Machine-learning estimates, not calculations

Task: estimate the ML-predicted r²SCAN+rVV10 result for a film of Fm-3m LaTe (100) on Pm-3m ThTe (110).
Answer: W_sep 0.9 J m-2